Surrogate-model predictions

{"formula": "Y2O3", "case": "+2 state of the interstitial Cu atom, bixbyite", "xc": "ML-predicted r2SCAN", "kinetic barrier to long-range diffusion [eV]": 0.87}